Estimates for ideal, clean interfaces

Task: estimate the ML-predicted r2SCAN+rVV10 result for a film of C2/c Nb2O5 (001) on Pna21 MgSiN2 (100).
Answer: work of separation 1.74 J/m²

Task: estimate the ML-predicted r2SCAN+rVV10 result for a film of P6/mmm ThNi2 (10-11) on P63mc AlN (10-10) (remark: this method failed a lab check: work of separation).
Answer: work of separation 2.79 J/m²

Q: What does ML-predicted r2SCAN+rVV10 give for a film of Fm-3m Ag (100) on Cmcm ZrSi2 (010)?
A: The work of separation is 2.35 J/m².

Task: estimate the ML-predicted r2SCAN+rVV10 result for the Cu (111)/TiB (210) (FeB structure) interface (remark: this method has passed no lab check, and failed one on pairs that react).
Answer: work of separation 3.39 J/m²

Task: estimate the ML-predicted r2SCAN+rVV10 result for a film of Im-3m Ta (110) on Cmc21 Ge2ON2 (110) (remark: this method failed a lab check: work of separation).
Answer: work of separation 2.87 J/m²

Task: estimate the ML-predicted r2SCAN+rVV10 result for the Ga (010)/YB2 (10−11) (aluminium diboride structure) interface (remark: this method has passed no lab check, and failed one on pairs that react).
Answer: work of separation 2.42 J/m²

Q: What does ML-predicted r2SCAN+rVV10 give for I4/mmm NbPd3(101) on P63/mmc Ti3Al(10-10)?
A: The work of separation is 5.02 J/m².

Q: What does ML-predicted r2SCAN+rVV10 give for a film of Pm-3m ThRh3 (110) on Pm-3m LaPb3 (110)?
A: The work of separation is 3.18 J/m².